Surrogate-model predictions

When a C atom at an interstitial site beside a Ta_Zr substitution in monoclinic ZrO2 in P21/c is calculated with ML-predicted HSE06, the pair binding energy for a Fermi level at the conduction band's bottom is 0.59 eV.
When W on Hf's site next to interstitial vanadium (V, which isn't a vacancy) in monoclinic HfO2 in P21/c is calculated with surrogate HSE06 (remark: shallow levels aren't counted), the (0/-) acceptor level below the conduction band is 1.2 eV.